crystal  space group  system  theory  remark  result
non-crystalline Sr28.8Si14.8O52.5N3.9  -  -  ML-DFT-HSE06  a learned potential made the glass  estimated gap with tail states 4.05 eV
Ag2F(01-11)/cubic ZrO2(111) contact  -  -  ML-r²SCAN+rVV10 with HSE06 band edges  this method failed a lab check  electron barrier 2.11 eV
BaInAlSe4  P4/nbm  (111) surface  ML-r²SCAN+rVV10  -  ionization potential 5.67 eV
AlCo3Tc3V3Zn2  F-43m, #216  -  ML-DFT-r2SCAN  -  energy of formation -0.23 eV per atom
non-crystalline Te25.3W4.1Ta2.2O68.4  -  -  ML-r²SCAN with HSE06's shift  a learned potential made the glass; this method failed a lab check  estimated Tauc gap 3.54 eV
CaP4  P21/c  -  ML-r²SCAN+rVV10  -  mean lattice thermal conductivity with one isotope of each element at 300 K by the Boltzmann equation in r2SCAN 3.9 W/(m K)
BrGaO3Sr2  P4/nmm, #129  -  ML-r²SCAN+U+rVV10  -  hole mass 1.34 m_e
ordered Sn0.5Ge0.5O2  I4_1md, #109  As_{O} center  ML-r²SCAN with HSE06 band edges  further charges may be stable  transition level above valence band (0/-1) 2.69 eV
O4SiZn2-II  -  Sc_{Zn} center  ML-DD-RSH-CAM  further charges may be stable  transition level above valence band (0/-1) 6.91 eV
NF4CdCl3  Ima2  -  ML-r²SCAN+rVV10  -  energy of formation -1.09 eV per atom
Cs2F6LiSc  Fm-3m, #225  -  ML-DFT-HSE06  -  estimated band gap 9.32 eV
C13H9CdN5S5  P-1, #2  -  ML-DFT-HSE06  -  estimated band gap 3.06 eV
non-crystalline SiC0.613 (density 2.599 g/cm³)  -  -  ML-r²SCAN+rVV10  a learned potential made the glass  formation energy 0.24 eV/atom
HfRu/a-ZrO2  -  -  ML-DFT-r2SCAN  a learned potential made the glass  unrelaxed work of separation 3.68 J/m²
Pm-3m SrTiO3(110) on Fd-3m Ge(110), fit 2  -  -  ML-r²SCAN+rVV10 with HSE06 band edges  -  valence offset (film less substrate) -3.47 eV
non-crystalline Y18.5Si16.6Ge2.6O54.9N7.5  -  -  ML-DFT-r2SCAN  a learned potential made the glass  static dielectric constant 11.9